Within ML-r2SCAN+rVV10, cubic Ac(111) on a cubic ZnAl2O4(110) substrate (remark: this method failed a lab check) is found to have an interface separation energy of 2.4 J/m^2.
Within ML-DFT (r2SCAN), intermetallic Al3FeIr14 (Pmm2) is found to have a bulk modulus B of 309 GPa.